These calculated values have been blurred a little, so none is exact.

Approximate HSE06 complex binding energy (neutral defects, isolated defects minus complex) for Hf on Al's site next to Y on Al's site in wurtzite AlN (P63mc): about 0.33 eV.
Question: For Al on Ge's site next to interstitial O in diamond-cubic Ge (Fd-3m), what is the complex binding energy (neutral defects, isolated defects minus complex) in approximate HSE06? Answer: about 0.3 eV.
According to approximate HSE06, the complex binding energy (neutral defects, isolated defects minus complex) for Na on Zn's site next to a vacancy of O in wurtzite ZnO (P63mc) (remark: a level of Na_Zn may be missing) equals about 2.5 eV.
Within the approximate HSE06 approximation, the complex binding energy (neutral defects, isolated defects minus complex) for a Ge–C defect pair (GeZr–CO) in monoclinic ZrO$_2$ takes the value 2.04 eV.
Density functional theory with approximate HSE06 puts the complex binding energy (neutral defects, isolated defects minus complex) for a H–Ga defect pair (H$_\text{i}$–Ga$_\text{Ge}$) in tetragonal GeO$_2$ at 4.76 eV.
In the case of a vacancy–vacancy defect pair (VO–VGe) in alpha-quartz GeO$_2$ (remark: the host may rearrange around v_Ge–v_O(0); v_Ge–v_O(0) may not be converged; v_Ge–v_O can rearrange into a lower defect; v_Ge can rearrange into a lower defect), the complex binding energy (neutral defects, isolated defects minus complex) from approximate HSE06 is 3.6 eV.
For a system consisting of a N–Be defect pair (NC–BeSi) in 4H-SiC, the approximate HSE06 complex binding energy (neutral defects, isolated defects minus complex) is 3.83 eV.
The approximate HSE06 prediction for the complex binding energy (neutral defects, isolated defects minus complex) of Cl on Se's site next to In on Zn's site in zinc-blende ZnSe (F-43m) is about 1.29 eV.
The approximate HSE06 complex binding energy (neutral defects, isolated defects minus complex) for Mg on Si's site next to P on Si's site in 4H-SiC (P63mc) is about 2.55 eV.
With the approximate HSE06 functional, the complex binding energy (neutral defects, isolated defects minus complex) for a vacancy–Hf defect pair (VGa–HfIn) in ZnGaInO$_4$ (P2/m, alloy with ordered site occupancy) (remark: Hf_In–v_Ga can rearrange into a lower defect; the host may rearrange around v_Ga(0); v_Ga can rearrange into a lower defect) works out to 1.0 eV.
With exchange and correlation described by approximate HSE06, the complex binding energy (neutral defects, isolated defects minus complex) for an O–C defect pair (O$_\text{i}$–C$_\text{i}$) in Si is 1.12 eV.
The approximate HSE06 complex binding energy (neutral defects, isolated defects minus complex) for a K–K defect pair (KSn–KSn) in romarchite (SnO) is about -0.5 eV.
Next is a Ge–Ca defect pair (GeAl–CaAl) in α-Al$_2$O$_3$ (R-3c), where approximate HSE06 puts the complex binding energy (neutral defects, isolated defects minus complex) at 6.07 eV.
The approximate HSE06 functional places the complex binding energy (neutral defects, isolated defects minus complex) for a Zn–Zn defect pair (ZnIn–ZnIn) in bixbyite In$_2$O$_3$ at about 0.97 eV.
In approximate HSE06, the complex binding energy (neutral defects, isolated defects minus complex) associated with In on Cd's site next to a vacancy of Cd in zinc-blende CdTe (F-43m) is about 1.49 eV.
With exchange and correlation described by approximate HSE06, the complex binding energy (neutral defects, isolated defects minus complex) for a vacancy–N defect pair (VO–NO) in α-quartz SiO$_2$ (P3$_2$21) (remark: N_O–v_O(0) has rearranged away from the named sites) is 1.4 eV.
System: Si on In's site next to Si on In's site in bixbyite In2O3 (Ia-3); functional: approximate HSE06; complex binding energy (neutral defects, isolated defects minus complex): 0.52 eV.
